Estimates from a network trained on simulations for known or invented materials:

[ML-r2SCAN+U] CoO6Pd3 (Cmmm): distance to the next valence band of its spin = 0.404 eV